Task: estimate the ML-r2SCAN result for the (111) surface of Ti3Ir2Au2 in I4/mmm.
Answer: γ_surf 1.79 J/m²

Task: estimate the ML-HSE06 + SOC result for Al0.625Ga0.375As/In0.8125Ga0.1875As0.0625P0.9375 on a (001) InP substrate (remark: this method failed a lab check).
Answer: conduction band step from Al0.625Ga0.375As to In0.8125Ga0.1875As0.0625P0.9375 -0.43 eV

Q: What does an ML model of a dielectric-dependent hybrid + SOC give for La0.5Y0.5ScO3/La0.5Bi0.5GaO3 on a (001) PrScO3 substrate (remark: this method failed a lab check)?
A: The valence band step from La0.5Bi0.5GaO3 to La0.5Y0.5ScO3 is -0.66 eV.

Q: What does ML-r2SCAN give for the Sr/α-Ga2O3(11-20) interface?
A: The energy per unit interface area is -5.10 J/m².

Task: estimate the ML-r2SCAN result for Y2Pd3Zn in #25.
Answer: shear elastic modulus 24.7 GPa

Task: estimate the ML-r2SCAN result for AgIn2Ga2 in Pbcm.
Answer: estimated band gap 0.00 eV

Task: estimate the ML-r2SCAN+rVV10 with HSE06 band edges result for CdCl2(0001) [R-3m] grown on SnO2(100) [P4_2/mnm].
Answer: valence band step from SnO2 to CdCl2 0.34 eV

Task: estimate the ML-r2SCAN+rVV10 result for MnCu8Ge7Sb7Te11 in #166.
Answer: plasma frequency 2.66 eV

Q: What does ML-r2SCAN+rVV10 with HSE06 band edges give for the CoGa3(001) [P4_2/mnm]/La2O3(01-11) [P-3m1] contact, coincidence cell 3 (remark: this method failed a lab check)?
A: The n-SBH is 2.00 eV.

Q: What does ML-r2SCAN give for the (301) surface of HfTi2Ge2 in P4/mbm?
A: The γ_surf is 1.97 J/m².

Q: What does ML-r2SCAN give for U2W2C3 in C2/m?
A: The incompressibility is 194 GPa.

Q: What does ML-r2SCAN+rVV10 give for Bi2AsS2 in #12?
A: The shear elastic modulus is 23.5 GPa.